Output of a DFT surrogate for possibly hypothetical materials:

| Formula | Functional | Remark | Estimated Tauc gap [eV] |
|---|---|---|---|
| a-TeO2–PbO–TiO2–GeO2 (62 mol% TeO2, 20 mol% PbO, 11 mol% TiO2, 7 mol% GeO2) | ML-r2SCAN with HSE06's shift | a learned potential made the glass; this method failed a lab check | 3.61 |